{"compound": "LaNi2Zn9", "space_group": "I4_1/amd", "method": "ML-r²SCAN", "predicted bandgap energy [eV]": 0.00}